Estimated by a model fitted to DFT

ML-predicted r2SCAN+rVV10 gives P-3m1 Co2AlSi2(01-11) on Pm-3m LuMg(100) a work of separation per unit area of 3.25 J/m^2.

ML-predicted r2SCAN+rVV10 gives C2/c Cu6Sn5(001) on I41/a BaMoO4(101) (remark: this method failed a lab check: work of separation) a work of separation per unit area of 0.54 J/m^2.

ML-predicted r2SCAN+rVV10 predicts that LuVO4(100) [I4_1/amd] deposited on CaSO4(001) [Cmcm] has a work of separation per unit area of 0.51 J/m^2.

ML-predicted r2SCAN+rVV10 predicts that Pm-3m TiIr3(100) on I41/amd YSi2(101) has a work of separation per unit area of 5.12 J/m^2.

ML-predicted r2SCAN+rVV10 predicts that TaN(10-10) [P-6m2] deposited on ZrW2(100) [Fd-3m] has a work of separation per unit area of 3.44 J/m^2.

ML-predicted r2SCAN+rVV10 predicts that Ni3S2(10-11) [R32] deposited on HfRu(100) [Pm-3m] has a work of separation per unit area of 3.53 J/m^2.

ML-predicted r2SCAN+rVV10 predicts that TaP(001) [I4_1md] deposited on ZrAl3(101) [I4/mmm] has a work of separation per unit area of 4.28 J/m^2.

ML-predicted r2SCAN+rVV10 gives PbF4(001) [I4/mmm] deposited on CdUO4(010) [Cmmm] a work of separation per unit area of 0.47 J/m^2.

ML-predicted r2SCAN+rVV10 predicts that NaYS2(10-14) [R-3m] deposited on ZnSnP2(110) [I-42d] has a work of separation per unit area of 0.64 J/m^2.

ML-predicted r2SCAN+rVV10 gives NdS(100) [Fm-3m] deposited on MoSe2(0001) [P6_3/mmc] (remark: this method failed a lab check: work of separation) a work of separation per unit area of 0.61 J/m^2.

ML-predicted r2SCAN+rVV10 predicts that WC(10-11) [P-6m2] deposited on PbCl2(101) [Pnma] (remark: this method failed a lab check: work of separation) has a work of separation per unit area of 1.55 J/m^2.

ML-predicted r2SCAN+rVV10 gives P-3m1 SiTe2(0001) on I4/mcm Hf2Si(001) a work of separation per unit area of 3.22 J/m^2.

ML-predicted r2SCAN+rVV10 predicts that K2Te(110) [Fm-3m] deposited on NaLuS2(10-14) [R-3m] has a work of separation per unit area of 0.5 J/m^2.

ML-predicted r2SCAN+rVV10 gives Pnma ZrPtGe(100) on R-3m RbLaO2(10-14) (remark: this method failed a lab check: work of separation) a work of separation per unit area of 1.85 J/m^2.

ML-predicted r2SCAN+rVV10 gives Cmcm InVO4(011) on C2/m Gd3BiO3(20-1) a work of separation per unit area of 2.35 J/m^2.

ML-predicted r2SCAN+rVV10 predicts that TiGe2(010) [Fddd] deposited on BiTaO4(010) [Pnna] (remark: this method failed a lab check: work of separation) has a work of separation per unit area of 0.55 J/m^2.

ML-predicted r2SCAN+rVV10 gives AlInP2(100) [P-4m2] [zincblende (110)] deposited on InSe(0001) [P-6m2] a work of separation per unit area of 0.21 J/m^2.

ML-predicted r2SCAN+rVV10 predicts that Cmcm YGe(001) on P63/mmc Ta2GaC(0001) has a work of separation per unit area of 3.16 J/m^2.

ML-predicted r2SCAN+rVV10 gives Th3N4(0001) [R-3m] deposited on AlInP2(100) [P-4m2] [zincblende (110)] a work of separation per unit area of 1.68 J/m^2.

ML-predicted r2SCAN+rVV10 predicts that P63/mmc Zr2InN(0001) on Pm-3m CuAu3(111) has a work of separation per unit area of 3.68 J/m^2.

ML-predicted r2SCAN+rVV10 gives ScS(100) [Fm-3m] deposited on TiAlN2(110) [P4/mmm] [rock salt (100)] a work of separation per unit area of 0.8 J/m^2.

ML-predicted r2SCAN+rVV10 gives P21/c XeF4(10-2) on F-43m ZnSe(100) a work of separation per unit area of 0.84 J/m^2.

ML-predicted r2SCAN+rVV10 predicts that Pt2Si3(10-10) [P6_3/mmc] deposited on AlAs(100) [F-43m] (remark: this method failed a lab check: work of separation) has a work of separation per unit area of 1.34 J/m^2.

ML-predicted r2SCAN+rVV10 predicts that TiIr3(110) [Pm-3m] deposited on Ba2SnO4(001) [I4/mmm] (remark: this method failed a lab check: work of separation) has a work of separation per unit area of 1.09 J/m^2.